Estimated by a model fitted to DFT

Task: estimate the ML-r2SCAN+rVV10 result for P6/mmm LaCu2(0001) on Pm-3m CoGa(110).
Answer: ideal work of separation (W_sep) 2.75 J/m^2

Task: estimate the ML-r2SCAN+rVV10 result for Pnma SrNbO3(100) on P6222 NbSi2(10-10).
Answer: ideal work of separation (W_sep) 2.65 J/m^2

Q: What does ML-r2SCAN+rVV10 give for a film of cubic PrH2 (111) on orthorhombic Nb5B6 (010)?
A: The ideal work of separation (W_sep) is 2.66 J/m^2.

Task: estimate the ML-r2SCAN+rVV10 result for a film of cubic Ag (110) on monoclinic Ta2O5 (110) (remark: this method failed a lab check: work of separation).
Answer: ideal work of separation (W_sep) 0.82 J/m^2

Task: estimate the ML-r2SCAN+rVV10 result for a film of monoclinic TiS3 (001) on cubic Na2Se (111).
Answer: ideal work of separation (W_sep) 0.29 J/m^2

Task: estimate the ML-r2SCAN+rVV10 result for a film of cubic HfIr3 (110) on orthorhombic Fe3Al2Si4 (021).
Answer: ideal work of separation (W_sep) 5 J/m^2

Task: estimate the ML-r2SCAN+rVV10 result for I4/mcm Ta2B(101) on Fm-3m VN(100).
Answer: ideal work of separation (W_sep) 3.99 J/m^2

Q: What does ML-r2SCAN+rVV10 give for P41212 Ti5Si4(001) on R-3m PtCoO2(11-20)?
A: The ideal work of separation (W_sep) is 4.1 J/m^2.

Task: estimate the ML-r2SCAN+rVV10 result for a film of cubic SrTiO3 (110) on tetragonal Ba4Sb2O (101).
Answer: ideal work of separation (W_sep) 0.77 J/m^2

Q: What does ML-r2SCAN+rVV10 give for P-3m1 CaMg2Bi2(0001) on Fm-3m Na2Se(111)?
A: The ideal work of separation (W_sep) is 0.85 J/m^2.

Q: What does ML-r2SCAN+rVV10 give for a film of tetragonal RuIn3 (001) on orthorhombic ScAlO3 (001)?
A: The ideal work of separation (W_sep) is 0.78 J/m^2.

Task: estimate the ML-r2SCAN+rVV10 result for a film of cubic Na (110) on monoclinic LiTa3O8 (110) (remark: this method failed a lab check: work of separation).
Answer: ideal work of separation (W_sep) 1.19 J/m^2

Task: estimate the ML-r2SCAN+rVV10 result for Ir (111) in contact with SiC (11−20) (4H type) (remark: this method failed its lab check).
Answer: separation work 4.11 J/m^2

Q: What does ML-r2SCAN+rVV10 give for Cu3Au (111) in contact with Si-terminated X1 oxyorthosilicate-structured La2SiO5 (010) (remark: this method failed a lab check: a work of adhesion's change between two substrates)?
A: The separation work is 0.84 J/m^2.

Q: What does ML-r2SCAN+rVV10 give for La (111) in contact with C49-structured ZrSi2 (001) (remark: this method has passed no lab check, and failed one on pairs that react)?
A: The separation work is 2.5 J/m^2.

Task: estimate the ML-r2SCAN+rVV10 result for a film of hexagonal MoSe2 (0001) on orthorhombic OsSb2 (110).
Answer: ideal work of separation (W_sep) 0.33 J/m^2

Q: What does ML-r2SCAN+rVV10 give for Pm-3m PbTiO3(100) on Immm LiC(011)?
A: The ideal work of separation (W_sep) is 1.36 J/m^2.

Q: What does ML-r2SCAN+rVV10 give for a film of cubic LaBi (100) on trigonal CaMg2N2 (0001) (remark: this method failed a lab check: work of separation)?
A: The ideal work of separation (W_sep) is 0.82 J/m^2.

Task: estimate the ML-r2SCAN+rVV10 result for Cr (110) in contact with orthorhombic perovskite-structured SrHfO3 (001) (remark: this method failed a lab check: a work of adhesion's change between two substrates).
Answer: separation work 2.11 J/m^2

Q: What does ML-r2SCAN+rVV10 give for Pm-3m TmAu(110) on P213 FeSi(110) (remark: this method failed a lab check: work of separation)?
A: The ideal work of separation (W_sep) is 2.99 J/m^2.

Task: estimate the ML-r2SCAN+rVV10 result for a film of tetragonal Nb21S8 (100) on cubic NaF (100) (remark: this method failed a lab check: work of separation).
Answer: ideal work of separation (W_sep) 0.67 J/m^2

Task: estimate the ML-r2SCAN+rVV10 result for a film of hexagonal Ru (0001) on cubic FeNi3 (100).
Answer: ideal work of separation (W_sep) 5.04 J/m^2

Task: estimate the ML-r2SCAN+rVV10 result for P63/mmc InSe(0001) on R-3m SrZrN2(10-14).
Answer: ideal work of separation (W_sep) 0.57 J/m^2

Q: What does ML-r2SCAN+rVV10 give for a film of hexagonal TaGe2 (10-11) on cubic Po (100)?
A: The ideal work of separation (W_sep) is 1.24 J/m^2.